Estimated by a model fitted to DFT

film of WC (10$\bar{1}$0) (P$\bar{6}$m2) on HoNiSb (110) (F$\bar{4}$3m) | ML-estimated r²SCAN+rVV10 (remark: this method failed a lab check: work of separation) | work per unit area to separate the interface into two free surfaces: 2.9 J/m2
Pm-3n V3Ge(100) on P42/mnm SnO2(110) | ML-estimated r²SCAN+rVV10 (remark: this method failed a lab check: work of separation) | work per unit area to separate the interface into two free surfaces: 2.9 J/m2
film of SrTl (110) (Pm$\bar{3}$m) on Ba$_{5}$Ta$_{4}$O$_{15}$ (0001) (P$\bar{3}$m1) | ML-estimated r²SCAN+rVV10 (remark: this method failed a lab check: work of separation) | work per unit area to separate the interface into two free surfaces: 0.7 J/m2
Fe(110) on HfO2(001) (tetragonal zirconia structure) | ML-estimated r²SCAN+rVV10 (remark: this method failed a lab check: a work of adhesion's change between two substrates) | reversible work per unit area to separate the interface into two free surfaces: 1.8 J/m2
film of Ni (100) (Fm$\bar{3}$m) on HfB$_{2}$ (11$\bar{2}$0) (P6/mmm) | ML-estimated r²SCAN+rVV10 | work per unit area to separate the interface into two free surfaces: 4.3 J/m2
film of Hf$_{5}$Si$_{3}$ (0001) (P6$_{3}$/mcm) on Li$_{3}$As (0001) (P6$_{3}$/mmc) | ML-estimated r²SCAN+rVV10 (remark: this method failed a lab check: work of separation) | work per unit area to separate the interface into two free surfaces: 2.2 J/m2
film of Th (111) (Fm$\bar{3}$m) on B$_{13}$C$_{2}$ (0001) (R$\bar{3}$m) | ML-estimated r²SCAN+rVV10 | work per unit area to separate the interface into two free surfaces: 4 J/m2
film of MnIr (112) (P4/mmm) on Y$_{2}$BiO$_{2}$ (101) (I4/mmm) | ML-estimated r²SCAN+rVV10 | work per unit area to separate the interface into two free surfaces: 1.8 J/m2
F-43m BAs(100) on P42/mnm TiO2(110) | ML-estimated r²SCAN+rVV10 | work per unit area to separate the interface into two free surfaces: 0.9 J/m2
film of Hf$_{3}$Te$_{2}$ (001) (I4/mmm) on ZnIn$_{2}$Se$_{4}$ (100) (I$\bar{4}$) | ML-estimated r²SCAN+rVV10 (remark: this method failed a lab check: work of separation) | work per unit area to separate the interface into two free surfaces: 0.2 J/m2
film of CoGa (110) (Pm$\bar{3}$m) on Na$_{3}$OCl (110) (Pm$\bar{3}$m) | ML-estimated r²SCAN+rVV10 (remark: this method failed a lab check: work of separation) | work per unit area to separate the interface into two free surfaces: 0.5 J/m2
film of Ga$_{2}$O$_{3}$ (100) (C2/m) on LiZnN (110) (F$\bar{4}$3m) | ML-estimated r²SCAN+rVV10 | work per unit area to separate the interface into two free surfaces: 1 J/m2